Surrogate-model predictions

Mo(110)/Ti₅Si₃(101̄0) (Mn5Si3 type) interface; ML-estimated r²SCAN+rVV10 (remark: this method has passed no lab check, and failed one on pairs that react); reversible work per unit area to separate the interface into two free surfaces: 4.61 J m⁻²
monoclinic Al₂O₃(100)/CuSbS₂(001) stack; ML-estimated r²SCAN+rVV10; work per unit area to separate the interface into two free surfaces: 0.39 J m⁻²
SrZn₂As₂(0001)/Ba₂ZrS₄(001) stack; ML-estimated r²SCAN+rVV10; work per unit area to separate the interface into two free surfaces: 0.73 J m⁻²
SrMg(110)/CrB₄(100) stack; ML-estimated r²SCAN+rVV10; work per unit area to separate the interface into two free surfaces: 2.73 J m⁻²
P63/mmc Ti3AlC2(0001) on P63/mmc Ta2AlC(0001); ML-estimated r²SCAN+rVV10; work per unit area to separate the interface into two free surfaces: 5.54 J m⁻²
PdHg(101)/Mo(110) stack; ML-estimated r²SCAN+rVV10; work per unit area to separate the interface into two free surfaces: 3.43 J m⁻²
Ti₂C(111)/V₂GaC(0001) stack; ML-estimated r²SCAN+rVV10; work per unit area to separate the interface into two free surfaces: 6.19 J m⁻²
CoGa₃(100)/ZnTe(100) stack; ML-estimated r²SCAN+rVV10 (remark: this method failed a lab check: work of separation); work per unit area to separate the interface into two free surfaces: 1.17 J m⁻²
YbPd(110)/AlGaAs₂(001) [zincblende (100)] stack; ML-estimated r²SCAN+rVV10 (remark: this method failed a lab check: work of separation); work per unit area to separate the interface into two free surfaces: 1.92 J m⁻²
CaCd₂As₂(0001)/Sb₂Te₂Se(0001) stack; ML-estimated r²SCAN+rVV10; work per unit area to separate the interface into two free surfaces: 0.51 J m⁻²
Pm-3m BaMoO3(100) on P6/mmm YB2(10-10); ML-estimated r²SCAN+rVV10; work per unit area to separate the interface into two free surfaces: 3.99 J m⁻²
Hf₅Te₄(100)/CdP₂(110) stack; ML-estimated r²SCAN+rVV10 (remark: this method failed a lab check: work of separation); work per unit area to separate the interface into two free surfaces: 0.65 J m⁻²
I4/mmm In(001) on Pna21 ZnGeN2(010); ML-estimated r²SCAN+rVV10 (remark: this method failed a lab check: work of separation); work per unit area to separate the interface into two free surfaces: 1.49 J m⁻²
NiMnSb(100)/Li(110) stack; ML-estimated r²SCAN+rVV10; work per unit area to separate the interface into two free surfaces: 2.15 J m⁻²
Er(0001)/Sr₂Si(010) stack; ML-estimated r²SCAN+rVV10 (remark: this method failed a lab check: work of separation); work per unit area to separate the interface into two free surfaces: 1.65 J m⁻²
Pm-3m SrTl(110) on P6/mmm BaAg5(0001); ML-estimated r²SCAN+rVV10; work per unit area to separate the interface into two free surfaces: 1.55 J m⁻²
Ni₃S₂(101̄1)/CuAl₂(101) stack; ML-estimated r²SCAN+rVV10; work per unit area to separate the interface into two free surfaces: 1.86 J m⁻²
Fm-3m Cu(111) on Pm-3m Sr3SnO(100); ML-estimated r²SCAN+rVV10; work per unit area to separate the interface into two free surfaces: 1.79 J m⁻²
Fm-3m Ir(110) on P4/mbm Nb3B2(110); ML-estimated r²SCAN+rVV10; work per unit area to separate the interface into two free surfaces: 5.59 J m⁻²
NiAl(110) on ZnF2(100) (rutile structure); ML-estimated r²SCAN+rVV10 (remark: this method has passed no lab check, and failed one on pairs that react); reversible work per unit area to separate the interface into two free surfaces: 0.77 J m⁻²
F-43m AlP(100) on Fd-3m C(100); ML-estimated r²SCAN+rVV10; work per unit area to separate the interface into two free surfaces: 4.08 J m⁻²
Ga(010)/YTaO₄(010) (M′-fergusonite type) interface; ML-estimated r²SCAN+rVV10 (remark: this method failed a lab check: a work of adhesion's change between two substrates); reversible work per unit area to separate the interface into two free surfaces: 0.66 J m⁻²
CrB(111)/BaNb₄O₆(100) stack; ML-estimated r²SCAN+rVV10; work per unit area to separate the interface into two free surfaces: 3.45 J m⁻²
I4/mmm VNi3(101) on R-3m GaGeTe(0001); ML-estimated r²SCAN+rVV10 (remark: this method failed a lab check: work of separation); work per unit area to separate the interface into two free surfaces: 1.75 J m⁻²
P6222 NbGe2(10-10) on Ibam Ba2ZnAs2(110); ML-estimated r²SCAN+rVV10 (remark: this method failed a lab check: work of separation); work per unit area to separate the interface into two free surfaces: 1.28 J m⁻²
Ni₃S₂(011̄2)/CoGe₂(111) stack; ML-estimated r²SCAN+rVV10; work per unit area to separate the interface into two free surfaces: 2.4 J m⁻²
Cu₂CdGeS₄(110)/ZnO(101̄0) stack; ML-estimated r²SCAN+rVV10; work per unit area to separate the interface into two free surfaces: 0.63 J m⁻²
Ga₄GeO₈(001)/LaCuO₂(112̄0) stack; ML-estimated r²SCAN+rVV10; work per unit area to separate the interface into two free surfaces: 1.45 J m⁻²
Hf(0001)/NbSi₂(112̄1) (C40 type) interface; ML-estimated r²SCAN+rVV10 (remark: this method has passed no lab check, and failed one on pairs that react); reversible work per unit area to separate the interface into two free surfaces: 4.16 J m⁻²
Fd-3m YPt2(110) on Cmcm CaPtO3(110); ML-estimated r²SCAN+rVV10 (remark: this method failed a lab check: work of separation); work per unit area to separate the interface into two free surfaces: 4.63 J m⁻²
LaRh₂(110)/hexagonal CdSe(112̄0) stack; ML-estimated r²SCAN+rVV10 (remark: this method failed a lab check: work of separation); work per unit area to separate the interface into two free surfaces: 1.74 J m⁻²
Hf₅Ge₃(0001)/Ta₂C(101̄0) stack; ML-estimated r²SCAN+rVV10; work per unit area to separate the interface into two free surfaces: 4.8 J m⁻²